ML estimates for possibly hypothetical materials (not calculations):

Compound & Space group & System & Method & Ionisation energy [eV] \\
\hline
(100)-oriented SnK₂TeSe₂ surface & Cmc2₁ & - & ML-r2SCAN+rVV10 & 4.8 \\
molybdenum tetrafluoride oxide (MoOF₄) & I4 & (110) surface plane & ML-r2SCAN+rVV10 & 10.3 \\
(12-1)-oriented Bi₇LaO₁₂ surface & P2₁/c & - & ML-r2SCAN & 4.9 \\
(02-21)-oriented Na₆Sr₃Ge₃Pb₂S₁₆ surface & R3c & - & ML-r2SCAN+rVV10 & 5.0 \\
Fr4RbAu5 & I4/m & (001) surface & ML-r2SCAN & 3.7 \\
(11-20)-oriented PaIO₆ surface & R-3 & - & ML-r2SCAN & 7.9 \\
SnBi4Se8 & F-43m & (100) surface & ML-r2SCAN+rVV10 & 5.3 \\
(010)-oriented SeI₃Cl surface & Pmn2₁ & - & ML-r2SCAN+rVV10 & 6.4 \\